Properties predicted by machine learning for possibly hypothetical materials (not first-principles results)

The point defect Cl(O) in Sr₃P₂O₈ [R-3m, #166] was studied in ML-DD-RSH-CAM (remark: further charges may be stable), where its charge-state transition level (+/0) referenced to the VBM equals 6.48 eV. Within ML-DD-RSH-CAM, the point defect Caᵢ in SnCaSr [Pnma, #62] (remark: further charges may be stable) is found to have a charge-state transition level (+/0) referenced to the VBM of 0.63 eV. The point defect Ca(Ba) in SnBa₅S₆ [C2/m, #12] was studied in ML-HSE06 hybrid DFT (remark: further charges may be stable), where its charge-state transition level (+/0) referenced to the VBM equals 0.26 eV. Within ML-HSE06 hybrid DFT, the point defect N(Si) in ZnCdSi₂Ag₄Te₈ [I-42m, #121] (remark: further charges may be stable) is found to have a charge-state transition level (+/0) referenced to the VBM of 0.26 eV. Within ML-HSE06 hybrid DFT, the point defect Sb(Ge) in Y₈GeSi₇O₂₈ [Cm, #8] (remark: further charges may be stable) is found to have a charge-state transition level (+/0) referenced to the VBM of 3.64 eV. The point defect Gaᵢ in TlGa₄As₅ [Pmc2₁, #26] was studied in ML-HSE06 hybrid DFT (remark: further charges may be stable), where its charge-state transition level (+/0) referenced to the VBM equals 0.74 eV. Se on As's site in MnAs2Se4 [P-421m] was studied in ML-r²SCAN+rVV10 with HSE06 band edges (remark: further charges may be stable), where its charge-state transition level (+/0) referenced to the VBM equals 0.63 eV. The point defect Mg(Cu) in HgCu₂SiTe₃S [Cm, #8] was studied in ML-r²SCAN+rVV10 with HSE06 band edges (remark: further charges may be stable), where its charge-state transition level (+/0) referenced to the VBM equals 0.76 eV. Within ML-HSE06 hybrid DFT, the point defect Mg(Al) in Al₄C₂SeS [I-4, #82] (remark: further charges may be stable) is found to have a charge-state transition level (+/0) referenced to the VBM of 0.30 eV. Within ML-r²SCAN with HSE06 band edges, the point defect Ge(N) in InN [P6₃mc, #186] (remark: further charges may be stable) is found to have a charge-state transition level (+/0) referenced to the VBM of 0.58 eV. The point defect F(Se) in Bi₂Se₂S [R3m, #160] was studied in ML-r²SCAN+rVV10 with HSE06 band edges (remark: further charges may be stable), where its charge-state transition level (+/0) referenced to the VBM equals 1.09 eV. Mg on Y's site in LaYO3 [Pnma] was studied in ML-HSE06 hybrid DFT (remark: further charges may be stable), where its charge-state transition level (+/0) referenced to the VBM equals 0.67 eV.